These calculated values have been blurred a little, so none is exact

rutile (TiO2), 1NN complex of Al at a site normally held by Ti with interstitial H; approximate HSE06 (remark: sensitive to the host's soft mode); charge transition level (0/-1) below the conduction band minimum 0.28 eV
CaF2 (Fm-3m), La_Ca substitution; approximate HSE06 (remark: the host may rearrange around La_Ca(-1); the host may rearrange around La_Ca(-2); some electrons of La_Ca(-2) may be the host's own; a lower state of La_Ca(-2) may be missing); ε(-1/-2) measured down from the conduction band edge 0.32 eV
monoclinic ZrO2 (P21/c), Ge-on-Zr substitution directly beside the F_i defect; approximate HSE06 (remark: Ge_Zr–F_i(+2) can rearrange into a lower defect; Ge_Zr–F_i can rearrange into a lower defect; the host may rearrange around Ge_Zr–F_i(+2)); E_C − ε(+2/0) 4.8 eV
wurtzite ZnO, complex of N replacing an O atom and Na at a Zn site; approximate HSE06; energy of the +2/-1 transition below the conduction band bottom 1.72 eV
wurtzite GaN, F on N's site next to Fe on Ga's site; approximate HSE06; +2/+1 thermodynamic level below the CBM 1.73 eV
diamond cubic Si (Fd-3m), arsenic on the silicon site paired with interstitial nitrogen; approximate HSE06; CBM-referenced depth of ε(+2/0) 1.1 eV
zircon (ZrSiO4), F on O's site next to a vacancy of O; approximate HSE06; distance of the +3/+1 level below the conduction band 3.31 eV